Rough figures, taken from calculations and perturbed at random

| compound | system | method | remark | result |
|---|---|---|---|---|
| polar orthorhombic HfO2 | Ta_Hf-Y_Hf complex | approximate HSE06 | some electrons of Ta_Hf–Y_Hf(-3) may be the host's own; some electrons of Ta_Hf–Y_Hf(-4) may be the host's own | -3/-4 level relative to the VBM 5.44 eV |
| monoclinic Ga2O3 | nearest-neighbour pair of substitutional C on the O site and the N_O substitutional defect | approximate HSE06 | - | +1/-1 level relative to the VBM 2.8 eV |